formula, symmetry, case, functional, remark, result
C18H42N4O4, P-1, -, ML-r2SCAN+rVV10 shifted to the HSE06 gap, -, direct absorption onset at α = 10 μm⁻¹ 7.47 eV
Sc12Co5Ga, Immm, -, ML-r²SCAN, "probably metallic, and in good metals electrons carry most of the heat", minimum lattice contribution to the thermal conductivity 0.90 W/m·K
Sb2OTe2, P3m1, -, ML-HSE06+D3, -, "predicted smallest direct band-gap energy Eg,dir 0.73 eV"
MgMn2SiGe2, P4mm, -, ML-r²SCAN, -, total density of states (TDOS) at EF 0.355 per eV per atom
MgV8(SeO4)12, P1, -, ML-r2SCAN+U shifted to the HSE06 gap, -, birefringence at a wavelength of 589 nm 0.127
BPSe3S, P1, at 300 K, ML-r2SCAN+rVV10, -, frequency at which the normalised accumulated lattice thermal conductivity reaches 90% 125 1/cm
TiOs2, P42/mcm, -, ML-r²SCAN, -, elastic modulus c11 442 GPa
Ta3WMo8, Immm, -, ML-r²SCAN, -, transverse wave speed cT 3.04 km/s
Pd3Na2S2, R-3m, -, ML-r²SCAN, -, imaginary part of the interband dielectric function at 1.25 eV 11.4
La4AsTe2S, P2/m, -, ML-r2SCAN+rVV10, -, ρλ product along the best axis 25.0 ×10⁻¹⁶ Ω m²
Ni2AlRuO6, C2/m, -, ML-r²SCAN, -, elastic modulus c12 118 GPa
MoMnIr2, P4/mmm, -, ML-r²SCAN, -, elastic modulus c66 174.8 GPa